Estimates for ideal, clean interfaces

surrogate r²SCAN+rVV10 predicts that PrMg (100) [Pm-3m] on LaMg3 (100) [Fm-3m] has a work of separation W_sep of 1.81 J/m^2.
surrogate r²SCAN+rVV10 gives Cmcm ScSi(111) on P21/m HfS3(001) (remark: this method failed a lab check: work of separation) a work of separation W_sep of 0.99 J/m^2.
surrogate r²SCAN+rVV10 gives HoHg (111) [Pm-3m] on molybdenum disilicide (110) [I4/mmm] a work of separation W_sep of 2.76 J/m^2.
surrogate r²SCAN+rVV10 predicts that vanadium (110) [Im-3m] on magnesium selenide (100) [Fm-3m] (remark: this method failed a lab check: work of separation) has a work of separation W_sep of 1.67 J/m^2.
surrogate r²SCAN+rVV10 predicts that MgAu (100) [Pm-3m] on cesium hexachlorostannate (100) [Fm-3m] (remark: this method failed a lab check: work of separation) has a work of separation W_sep of 0.31 J/m^2.
surrogate r²SCAN+rVV10 gives Pnma FeB(110) on Fm-3m Al(100) a work of separation W_sep of 2.7 J/m^2.
surrogate r²SCAN+rVV10 predicts that YRh2 (100) [Fd-3m] on molybdenum trioxide (100) [Pnma] (remark: this method failed a lab check: work of separation) has a work of separation W_sep of 3.09 J/m^2.
surrogate r²SCAN+rVV10 gives Im-3m Na(111) on R-3c LaAlO3(10-11) (remark: this method failed a lab check: work of separation) a work of separation W_sep of 0.81 J/m^2.
surrogate r²SCAN+rVV10 gives gallium (010) bonded to anatase-type titanium dioxide (001) (remark: this method failed a lab check: a work of adhesion's change between two substrates) a work of separation W_sep of 0.7 J/m^2.
surrogate r²SCAN+rVV10 predicts that Pnma YCrO3(100) on Pm-3m LaAlO3(110) has a work of separation W_sep of 3.53 J/m^2.
surrogate r²SCAN+rVV10 predicts that lanthanum (001) bonded to dimolybdenum carbide (101) (remark: this method has passed no lab check, and failed one on pairs that react) has a work of separation W_sep of 3.3 J/m^2.
surrogate r²SCAN+rVV10 predicts that RuAl(110) on NiSi(111) (MnP structure) (remark: this method has passed no lab check, and failed one on pairs that react) has a work of separation W_sep of 4.23 J/m^2.